Estimates from a network trained on simulations for real and hypothetical materials (not simulated directly):

We ran ML-r²SCAN+rVV10 on lithium niobate-type lithium niobate (11−20) covered by platinum(001) (remark: this method failed a lab check) and found that its work of separation is 1.17 J/m². When Pd-terminated delafossite-type PdCoO<sub>2</sub>(0001) covered by calcium(111) is calculated with ML-r²SCAN+rVV10 (remark: this method failed a lab check), the work of separation is 4.46 J/m². When K2NiF4-type strontium orthotitanate (001) covered by aluminum(111) is calculated with ML-r²SCAN+rVV10 (remark: this method failed a lab check), the work of separation is 1.10 J/m². When Co2Si-type dinickel silicide (100) covered by zirconium(0001) is calculated with ML-r²SCAN+rVV10 (remark: this method failed a lab check), the work of separation is 4.32 J/m². We ran ML-r²SCAN+rVV10 on In(101) on LaScO3(100) (orthorhombic perovskite structure) (remark: this method failed a lab check) and found that its work of separation is 0.78 J/m². When CuAl2-type dinickel boride (112) covered by palladium(111) is calculated with ML-r²SCAN+rVV10 (remark: this method failed a lab check), the work of separation is 3.98 J/m². When monazite-type lanthanum phosphate (010) covered by copper(001) is calculated with ML-r²SCAN+rVV10 (remark: this method failed a lab check), the work of separation is 0.63 J/m². We ran ML-r²SCAN+rVV10 on FeSi-type cobalt monosilicide (110) covered by iridium(111) (remark: this method failed a lab check) and found that its work of separation is 4.12 J/m². We ran ML-r²SCAN+rVV10 on Fe2P-type palladium silicide (10−11) covered by thallium(0001) (remark: this method failed a lab check) and found that its work of separation is 1.56 J/m². When indium oxide (110) (bixbyite type) covered by scandium trialuminide (111) is calculated with ML-r²SCAN+rVV10 (remark: this method failed a lab check), the work of separation is 1.97 J/m². We ran ML-r²SCAN+rVV10 on rock salt-type lithium chloride (001) covered by copper(111) (remark: this method failed a lab check) and found that its work of separation is 0.39 J/m². When B-type pentoxide-type niobium pentoxide (111) covered by gold(111) is calculated with ML-r²SCAN+rVV10 (remark: this method failed a lab check), the work of separation is 0.55 J/m².